Estimates, from a fitted model

ML-estimated band-gap energy [electron volts]:
Ca₇Br₂O₁₂ = 4.02
Sn₀.₃₆In₀.₆₄Bi₂Te₄ = 0.27
Ba₀.₂₅CeAg₂Sn₀.₇₅S₄ = 1.64
Ne₀.₉Mg₀.₁ = 15.20
Cd₄In₅KSe₁₂ = 1.70
Si₀.₀₀₀₁BN₀.₉₉₉₉ = 6.12
F₂ = 6.13
Al₄BaSiS₉ = 3.95
KTiAsO₄.₉S₀.₁ (Pna2₁, No. 33) = 3.15
La₂SeO₆ = 4.61
CsGa3P2O2 = 2.23
Ca₃TeO₆ = 4.21
Ir₀.₆₄₃₂Co₀.₀₂₆₈S₂ = 1.56
Na₂SrHf₀.₂₅Sn₀.₇₅S₄ = 2.90
Ga8Sb2S15 (I41cd) = 2.81
PdGaF₆ = 2.78